A fitted model's guesses (not calculations):

| Formula | Symmetry | System | Method | Remark | Result |
|---|---|---|---|---|---|
| Mn$_3$Zn$_3$As$_2$S$_3$O$_6$ | #31 | O-on-Zn antisite defect ($\mathrm{O_{Zn}}$) | ML-r²SCAN+rVV10 with HSE06 band edges | further charges may be stable | (+/0) thermodynamic transition level above the valence band edge 0.32 eV |
| Sc$_8$Se | #139 | (310) slab | ML-r²SCAN+rVV10 | - | surface formation energy 1.24 J/m2 |